Machine-learning estimates, not calculations

Q: What does estimated HSE give for Ca_Al-Ta_Al in wurtzite aluminum nitride (remark: shallow levels aren't counted)?
A: The (2+/+) thermodynamic transition level above the valence band edge is 0.19 eV.

Q: What does ML-HSE give for B_Hf-S_O in hafnium silicate (space group I4_1/amd, No. 141) (remark: shallow levels aren't counted)?
A: The (-/2-) thermodynamic transition level above the valence band edge is 6.41 eV.

Q: What does ML-predicted HSE give for a boron-for-indium substitution neighboring an interstitial vanadium atom in c-indium oxide (remark: shallow levels aren't counted)?
A: The (2+/+) thermodynamic transition level above the valence band edge is 2.32 eV.

Q: What does ML-estimated HSE give for C_Zr-Mg_Zr in monoclinic zirconia (space group P2_1/c, No. 14) (remark: shallow levels aren't counted)?
A: The (2+/+) thermodynamic transition level above the valence band edge is 0.49 eV.

Q: What does ML-predicted HSE give for C on O's site next to W on La's site in hexagonal La2O3 (space group P-3m1) (remark: shallow levels aren't counted)?
A: The (+/0) thermodynamic transition level above the valence band edge is 3.49 eV.

Task: estimate the ML-estimated HSE result for B on Si's site next to interstitial Mn in 4H-SiC (space group P63mc) (remark: shallow levels aren't counted).
Answer: (2+/+) thermodynamic transition level above the valence band edge 0.57 eV

Task: estimate the ML-predicted HSE result for Ti_Al-Li_i in alpha-alumina (space group R-3c, No. 167) (remark: shallow levels aren't counted).
Answer: (+/0) thermodynamic transition level above the valence band edge 5.41 eV

Q: What does estimated HSE give for P_Mo-Ni_i in 2H-molybdenum disulfide (remark: shallow levels aren't counted)?
A: The acceptor ionization energy (0/-) is 1.2 eV.

Task: estimate the ML-estimated HSE result for Si on O's site next to Ta on Hf's site in HfO2 (space group Pca21) (remark: shallow levels aren't counted).
Answer: (7+/5+) thermodynamic transition level above the valence band edge 1.95 eV

Task: estimate the ML-estimated HSE result for C_Mg-Be_i in magnesium oxide (space group Fm-3m, No. 225) (remark: shallow levels aren't counted).
Answer: (2-/3-) thermodynamic transition level above the valence band edge 6.44 eV

Task: estimate the ML-HSE result for As_Si-Ba_Si in alpha-quartz silica (space group P3_221, No. 154) (remark: shallow levels aren't counted).
Answer: acceptor ionization energy (0/-) 2.47 eV

Task: estimate the ML-predicted HSE result for Al_In-Re_Ga in IGZO (space group P2/m, No. 10) (ordered alloy) (remark: shallow levels aren't counted).
Answer: (2+/+) thermodynamic transition level above the valence band edge 2.3 eV

Task: estimate the ML-HSE result for K on B's site next to interstitial H in cubic BAs (space group F-43m) (remark: shallow levels aren't counted).
Answer: (-/2-) thermodynamic transition level above the valence band edge 1.8 eV

Q: What does surrogate HSE give for Mn_Ga-H_i in 3C-gallium phosphide (remark: shallow levels aren't counted)?
A: The (+/0) thermodynamic transition level above the valence band edge is 0.15 eV.

Task: estimate the estimated HSE result for V_Si-Ni_i in zinc-blende SiGe (ordered alloy) (remark: shallow levels aren't counted).
Answer: acceptor ionization energy (0/-) 0.36 eV

Task: estimate the ML-predicted HSE result for N_B-V_N in h-boron nitride (remark: shallow levels aren't counted).
Answer: acceptor ionization energy (0/-) 3.97 eV